Estimates, from a fitted model

Table. ML-estimated volume per atom [Å³].
VEuSrP2O9 (P21/c, No. 14) is 12.74
HgBa2S3 is 28.6
Ni6Ga2Y3 (Im-3m, No. 229) is 16.09
LaCaBr5 is 30.3
Sc2SeO6 is 11.33
K0.75Na0.25Ca2H11P4O18 is 10.82
Mn3Rb2H4S3O16 is 12.14
DyY2ClO4 is 16.38
PbYbY (P-6m2, No. 187) is 29.2
Fe2Mo3H6O12 is 10.97
Be12Ru0.6V0.4 is 8.53
PbH5C3S2O is 13.36
Pb6In10Se21 is 26.8
TlHgF3 is 17.61
ErP2 is 19.33
KH2Se0.9Mo0.1NO3 is 13.69
Cd5Co2Sb4H2O18 is 11.74
FeAsO2Se is 17.13
Na1.6Li0.4Si2Hg3S8 is 23.0
ZrFeN2 is 11.22
SnFe3Mn4O12 is 10.54
InCsBr4 is 38.6
Ba14Cu2Ag4N7 is 28.8
AuHgCs is 33.3
P3112 LiNi4 is 11.24
NiAl3Nd3Se7S3 is 23.5
MnSrB2Se5 is 22.8
In2C5Br6O11 is 19.95
TiTlK5Se3O3 (P-1, No. 2) is 26.5
IrSr3KO6 is 15.02
Mn7Cs3BCl20 is 26.9
AsHO2 is 12.73